A fitted model's guesses for known or invented materials (not first-principles results)

* KTaO3/PbHfO3 on GdScO3(001): an ML model of a dielectric-dependent hybrid + spin-orbit coupling (remark: this method failed a lab check) valence band step from the second layer to the first layer -0.95 eV
* β-In0.5Al1.5O3–β-Al0.25In0.5Ga1.25O3 heterointerface, coherently strained to (−201)-oriented β-Ga2O3: an ML model of a dielectric-dependent hybrid + spin-orbit coupling (remark: this method failed a lab check) valence band step from the second layer to the first layer -0.44 eV
* KSb0.5Ta0.5O3–SrSnO3 heterointerface, coherently strained to (001)-oriented SrTiO3: an ML model of a dielectric-dependent hybrid + spin-orbit coupling (remark: this method failed a lab check) valence band step from the second layer to the first layer -0.01 eV
* β-Ga2O3–β-Al1.25In0.5Ga0.25O3 heterointerface, coherently strained to (010)-oriented β-Al0.5In0.25Ga1.25O3: an ML model of a dielectric-dependent hybrid + spin-orbit coupling (remark: this method failed a lab check) valence band step from the second layer to the first layer 0.15 eV
* β-Al1.25In0.25Ga0.5O3/β-Al0.5In0.25Ga1.25O3 on β-Lu2O3(010): an ML model of a dielectric-dependent hybrid + spin-orbit coupling (remark: this method failed a lab check) valence band step from the second layer to the first layer -0.26 eV
* Sr0.5Ba0.5TiO3–PbHfO3 heterointerface, coherently strained to (001)-oriented KTa0.25Nb0.75O3: an ML model of a dielectric-dependent hybrid + spin-orbit coupling (remark: this method failed a lab check) valence band step from the second layer to the first layer -0.47 eV
* β-Al0.75In0.5Ga0.75O3–β-In0.25Al0.75GaO3 heterointerface, coherently strained to (010)-oriented β-Ga2O3: an ML model of a dielectric-dependent hybrid + spin-orbit coupling (remark: this method failed a lab check) valence band step from the second layer to the first layer 0.03 eV
* La0.5Bi0.5Al0.75Sc0.25O3–Ca0.5Ba0.5HfO3 heterointerface, coherently strained to (001)-oriented SrTiO3: an ML model of a dielectric-dependent hybrid + spin-orbit coupling (remark: this method failed a lab check) valence band step from the second layer to the first layer 0.81 eV
* Na0.5K0.5TaO3–SrSnO3 heterointerface, coherently strained to (001)-oriented LaInO3: an ML model of a dielectric-dependent hybrid + spin-orbit coupling (remark: this method failed a lab check) valence band step from the second layer to the first layer 0.54 eV
* β-AlGaO3–β-Ga2O3 heterointerface, coherently strained to (010)-oriented β-Al0.5Ga1.5O3: an ML model of a dielectric-dependent hybrid + spin-orbit coupling (remark: this method failed a lab check) valence band step from the second layer to the first layer 0.00 eV
* PbSnO3–KSb0.25Nb0.75O3 heterointerface, coherently strained to (001)-oriented PbSn0.75Ti0.25O3: an ML model of a dielectric-dependent hybrid + spin-orbit coupling (remark: this method failed a lab check) valence band step from the second layer to the first layer 0.58 eV
* Pb0.5Ca0.5ZrO3–PbSnO3 heterointerface, coherently strained to (001)-oriented LaAl0.25Sc0.75O3: an ML model of a dielectric-dependent hybrid + spin-orbit coupling (remark: this method failed a lab check) valence band step from the second layer to the first layer 0.55 eV